Compound, Symmetry, System, Theory, Formation energy of a pair of neighbouring anti-site defects [eV]
Ba4NiSbO8, Cmmm, "Ni and Sb on each other's sites, charge: 0", ML-r²SCAN, 0.86
rhombohedral Al7CrO12, "R-3, #148", "Al and O on each other's sites, charge: 0", ML-r²SCAN, 13.09
cubic C3PTi4, "Pm-3m, #221", "C and P on each other's sites, charge: 0", ML-r²SCAN, 2.83
Zn4Co4CuGe, P42nm, "Co and Zn on each other's sites, charge: 0", ML-r²SCAN, -0.09
rhombohedral AsSe3Si, "R-3, #148", "As and Se on each other's sites, charge: 0", ML-r2SCAN+rVV10, 1.49
monoclinic Ca3O7Sn2, "P2_1/c, #14", "Ca and Sn on each other's sites, charge: 0", ML-r²SCAN, 2.08
Ni2CoAu, F-43m, "Co and Ni on each other's sites, charge: 0", ML-r²SCAN, -0.09
orthorhombic Mg3Nb2O8, "Cmce, #64", "Mg and Nb on each other's sites, charge: 0", ML-r²SCAN, 3.75
InNbO4, P2/c, "In and Nb on each other's sites, charge: 0", ML-r²SCAN, 1.19
Be2N, R-3m, "Be and N on each other's sites, charge: 0", ML-r²SCAN, 5.69
tetragonal CoMg14MnO16, "P4/mmm, #123", "Mg and Mn on each other's sites, charge: 0", ML-r2SCAN+U, -0.22
Hf4AgP3, P63/mmc, "Ag and Hf on each other's sites, charge: 0", ML-r²SCAN, 2.37
Mo3Ga2, P4/mbm, "Ga and Mo on each other's sites, charge: 0", ML-r²SCAN, 2.20
orthorhombic LiRb2Se4V, "Fddd, #70", "Rb and Se on each other's sites, charge: 0", ML-r²SCAN, 3.57
SrCaGe, P4/nmm, "Sr and Ge on each other's sites, charge: 0", ML-r²SCAN, 4.88
tetragonal NdScSi, "I4/mmm, #139", "Nd and Sc on each other's sites, charge: 0", ML-r²SCAN, 1.48
orthorhombic As3GeK5, "Pnma, #62", "Ge and K on each other's sites, charge: 0", ML-r²SCAN, 2.13
orthorhombic Ca2Si4SrZn4, "Immm, #71", "Si and Zn on each other's sites, charge: 0", ML-r²SCAN, 0.13
orthorhombic Ge2Ni8Pt, "Immm, #71", "Ni and Ge on each other's sites, charge: 0", ML-r²SCAN, 0.60
trigonal AlAs2GaO8, "P-31m, #162", "Al and O on each other's sites, charge: 0", ML-r2SCAN+rVV10, 10.65
Na2GeO3, P212121, "Na and Ge on each other's sites, charge: 0", ML-r²SCAN, 3.39
triclinic MnO6Sr2W, "P-1, #2", "Mn and W on each other's sites, charge: 0", ML-r2SCAN+U, 2.39
rhombohedral Cd4O6Pt, "R-3c, #167", "Cd and Pt on each other's sites, charge: 0", ML-r²SCAN, 2.59
YAu3Ni, P4/nmm, "Au and Ni on each other's sites, charge: 0", ML-r²SCAN, 0.37